{"compound": "CdP2Sr2(010) slab", "space_group": "Cmc2_1, No. 36", "system": "from the bulk band edges", "method": "ML-HSE06 hybrid DFT", "ionization potential (IP) [eV]": 3.27}
{"compound": "Si2BAs", "space_group": "R3m", "system": "(12-32) surface, from the bulk band edges", "method": "ML-r2SCAN meta-GGA", "ionization potential (IP) [eV]": 4.98}
{"compound": "GaNa3O3(1-10) slab", "space_group": "P-1, No. 2", "system": "from the bulk band edges", "method": "ML-r²SCAN+U", "ionization potential (IP) [eV]": 4.53}
{"compound": "CaCo3O12Ti4(01-12) slab", "space_group": "R3, No. 146", "system": "from the bulk band edges", "method": "ML-HSE06 hybrid DFT", "ionization potential (IP) [eV]": 6.40}
{"compound": "BO4PbSc(210) slab", "space_group": "Pnma, No. 62", "system": "from the bulk band edges", "method": "ML-r²SCAN+U", "ionization potential (IP) [eV]": 6.13}
{"compound": "Ca3Hf2O7(001) slab", "space_group": "I4/mmm, No. 139", "system": "from the bulk band edges", "method": "ML-r2SCAN meta-GGA", "ionization potential (IP) [eV]": 4.96}
{"compound": "Mg2OS(100) slab", "space_group": "I-42d, No. 122", "system": "from the bulk band edges", "method": "ML-r2SCAN meta-GGA", "ionization potential (IP) [eV]": 5.85}
{"compound": "GaIn3LiP3STe(110) slab", "space_group": "P2, No. 3", "system": "from the bulk band edges", "method": "ML-r2SCAN meta-GGA", "ionization potential (IP) [eV]": 5.40}
{"compound": "ordered Cd0.75Zn0.25Se(100) slab", "space_group": "P-43m, No. 215", "system": "from the bulk band edges", "method": "ML-r²SCAN+rVV10", "ionization potential (IP) [eV]": 5.64}
{"compound": "O3Sc2(101) slab", "space_group": "Pnma, No. 62", "system": "from the bulk band edges", "method": "ML-HSE06 hybrid DFT", "ionization potential (IP) [eV]": 7.04}
{"compound": "MgCd2O3", "space_group": "R-3m", "system": "(01-12) surface, from the bulk band edges", "method": "ML-r2SCAN meta-GGA", "ionization potential (IP) [eV]": 5.73}
{"compound": "NaNbO3", "space_group": "R-3", "system": "(10-17) surface, from the bulk band edges", "method": "ML-r2SCAN meta-GGA", "ionization potential (IP) [eV]": 7.19}
{"compound": "AlS4SbSr(101) slab", "space_group": "Pnma, No. 62", "system": "from the bulk band edges", "method": "ML-HSE06 hybrid DFT", "ionization potential (IP) [eV]": 6.20}
{"compound": "S2Sm(100) slab", "space_group": "P2_1, No. 4", "system": "from the bulk band edges", "method": "ML-r²SCAN+rVV10", "remark": "4f levels left out", "ionization potential (IP) [eV]": 5.68}
{"compound": "Cl10Cs3GeMnRb3(101) slab", "space_group": "P1, No. 1", "system": "from the bulk band edges", "method": "ML-r2SCAN meta-GGA", "ionization potential (IP) [eV]": 5.03}
{"compound": "CaO10S3(011) slab", "space_group": "P2_1/c, No. 14", "system": "from the bulk band edges", "method": "ML-r2SCAN meta-GGA", "ionization potential (IP) [eV]": 9.10}
{"compound": "As2S2Se(0001) slab", "space_group": "R-3m, No. 166", "system": "from the bulk band edges", "method": "ML-HSE06 hybrid DFT", "ionization potential (IP) [eV]": 5.74}
{"compound": "NdOBr", "space_group": "P4/nmm", "system": "(103) surface, from the bulk band edges", "method": "ML-r2SCAN meta-GGA", "remark": "4f levels left out", "ionization potential (IP) [eV]": 6.50}
{"compound": "Br3La(11-20) slab", "space_group": "P6_3/m, No. 176", "system": "from the bulk band edges", "method": "ML-r²SCAN+rVV10", "ionization potential (IP) [eV]": 7.52}
{"compound": "Al3BrGe3Na4O12 sodalite(110) slab", "system": "from the bulk band edges", "method": "ML-r2SCAN meta-GGA", "ionization potential (IP) [eV]": 7.27}
{"compound": "Li2O4U(201) slab", "space_group": "Pbam, No. 55", "system": "from the bulk band edges", "method": "ML-r2SCAN meta-GGA", "ionization potential (IP) [eV]": 6.30}
{"compound": "ordered Mg0.75Cd0.25Te(210) slab", "space_group": "P-43m, No. 215", "system": "from the bulk band edges", "method": "ML-HSE06 hybrid DFT", "ionization potential (IP) [eV]": 6.55}
{"compound": "At6CdFr2Sr(110) slab", "space_group": "I4/m, No. 87", "system": "from the bulk band edges", "method": "ML-HSE06 hybrid DFT", "ionization potential (IP) [eV]": 5.73}
{"compound": "BeS(0001) slab", "space_group": "P6_3mc, No. 186", "system": "from the bulk band edges", "method": "ML-HSE06 hybrid DFT", "ionization potential (IP) [eV]": 7.30}
{"compound": "Ca27Po2S25(031) slab", "space_group": "Immm, No. 71", "system": "from the bulk band edges", "method": "ML-HSE06 hybrid DFT", "ionization potential (IP) [eV]": 4.39}
{"compound": "Ge7H8MnIN2O", "space_group": "P-1", "system": "(010) surface, from the bulk band edges", "method": "ML-r²SCAN+rVV10", "ionization potential (IP) [eV]": 4.54}
{"compound": "GdMgO5V(10-2) slab", "space_group": "P2_1/c, No. 14", "system": "from the bulk band edges", "method": "ML-HSE06 hybrid DFT", "ionization potential (IP) [eV]": 8.09}
{"compound": "Zn8Te7Se", "space_group": "P-42m", "system": "(101) surface, from the bulk band edges", "method": "ML-r²SCAN+rVV10", "ionization potential (IP) [eV]": 5.48}
{"compound": "Ac6FeO18Sr6Y(40-41) slab", "space_group": "R-3, No. 148", "system": "from the bulk band edges", "method": "ML-HSE06 hybrid DFT", "ionization potential (IP) [eV]": 4.62}
{"compound": "Cl8I3Sb(001) slab", "space_group": "P-1, No. 2", "system": "from the bulk band edges", "method": "ML-HSE06 hybrid DFT", "ionization potential (IP) [eV]": 7.34}
{"compound": "KBi4F13", "space_group": "I-4", "system": "(100) surface, from the bulk band edges", "method": "ML-r2SCAN meta-GGA", "ionization potential (IP) [eV]": 8.07}
{"compound": "ordered Sr0.25Ca0.75NbP2O8(103) slab", "space_group": "P-1, No. 2", "system": "from the bulk band edges", "method": "ML-r2SCAN meta-GGA", "ionization potential (IP) [eV]": 4.75}